Estimated by a model fitted to DFT

| Formula | Theory | Remark | Result |
|---|---|---|---|
| ScNbO$_4$(010) grown on RbErO$_2$(0001) | estimated r²SCAN+rVV10 | - | work per unit area to separate the interface into two free surfaces 0.3 J m-2 |
| CoO(100) grown on hexagonal MoTe$_2$(0001) | estimated r²SCAN+rVV10 | - | work per unit area to separate the interface into two free surfaces 0.63 J m-2 |
| PrH$_2$(111) grown on CaMg$_2$Bi$_2$(0001) | estimated r²SCAN+rVV10 | this method failed a lab check: work of separation | work per unit area to separate the interface into two free surfaces 0.87 J m-2 |
| BaNiF$_6$(10-10) grown on AgTcO$_4$(112) | estimated r²SCAN+rVV10 | - | work per unit area to separate the interface into two free surfaces 0.52 J m-2 |
| Ti$_6$Ge$_5$(011) grown on Ni$_3$S$_2$(21-31) | estimated r²SCAN+rVV10 | - | work per unit area to separate the interface into two free surfaces 2.93 J m-2 |
| ZrPtGe(001) grown on CaHCl(001) | estimated r²SCAN+rVV10 | this method failed a lab check: work of separation | work per unit area to separate the interface into two free surfaces 0.49 J m-2 |
| Ba$_2$PCl(10-14) grown on Te$_2$SO$_7$(010) | estimated r²SCAN+rVV10 | - | work per unit area to separate the interface into two free surfaces 0.56 J m-2 |
| Co$_2$FeAl(110) grown on TaAs(001) | estimated r²SCAN+rVV10 | - | work per unit area to separate the interface into two free surfaces 4.6 J m-2 |
| TaN(10-11) (P-62m) grown on NbAs$_2$(20-1) | estimated r²SCAN+rVV10 | - | work per unit area to separate the interface into two free surfaces 2.21 J m-2 |
| RuO$_2$(100) grown on SrMg$_2$As$_2$(0001) | estimated r²SCAN+rVV10 | this method failed a lab check: work of separation | work per unit area to separate the interface into two free surfaces 1.38 J m-2 |
| Cu$_2$WS$_4$(001) grown on Mg$_2$Si(111) | estimated r²SCAN+rVV10 | - | work per unit area to separate the interface into two free surfaces 0.56 J m-2 |
| P4/nmm NdSF(001) on P4/nmm PrOI(001) | estimated r²SCAN+rVV10 | - | work per unit area to separate the interface into two free surfaces 0.45 J m-2 |
| WP$_2$(010) grown on t-ZrO$_2$(001) | estimated r²SCAN+rVV10 | this method failed a lab check: work of separation | work per unit area to separate the interface into two free surfaces 0.67 J m-2 |
| Fm-3m Pt(110) on P2/c MgWO4(010) | estimated r²SCAN+rVV10 | this method failed a lab check: work of separation | work per unit area to separate the interface into two free surfaces 1 J m-2 |
| Ta$_4$AlC$_3$(0001) grown on ZrCoBi(110) | estimated r²SCAN+rVV10 | this method failed a lab check: work of separation | work per unit area to separate the interface into two free surfaces 3.47 J m-2 |
| BaCO$_3$(101) grown on BaO$_2$(001) | estimated r²SCAN+rVV10 | - | work per unit area to separate the interface into two free surfaces 0.42 J m-2 |
| TlInSe$_2$(211) grown on InP(100) | estimated r²SCAN+rVV10 | - | work per unit area to separate the interface into two free surfaces 0.77 J m-2 |
| WSi$_2$(110) with a Re(0001) overlayer | estimated r²SCAN+rVV10 | this method has passed no lab check, and failed one on pairs that react | reversible work per unit area to separate the interface into two free surfaces 4.78 J m-2 |
| Si$_2$N$_2$O(100) grown on ZnPtF$_6$(01-12) | estimated r²SCAN+rVV10 | - | work per unit area to separate the interface into two free surfaces 2.54 J m-2 |
| P63/mmc CuS(0001) on Cmcm TaB(010) | estimated r²SCAN+rVV10 | - | work per unit area to separate the interface into two free surfaces 3.98 J m-2 |
| Pnma NdScO3(100) on R-3 CaSnO3(10-14) | estimated r²SCAN+rVV10 | - | work per unit area to separate the interface into two free surfaces 2.26 J m-2 |
| I4/m Ti5Te4(110) on Fm-3m Yb(100) | estimated r²SCAN+rVV10 | - | work per unit area to separate the interface into two free surfaces 1.35 J m-2 |
| SrHBr(001) grown on KNbO$_3$(010) | estimated r²SCAN+rVV10 | - | work per unit area to separate the interface into two free surfaces 0.55 J m-2 |
| P63/mmc La(0001) on I4/m Nb21S8(100) | estimated r²SCAN+rVV10 | - | work per unit area to separate the interface into two free surfaces 2.53 J m-2 |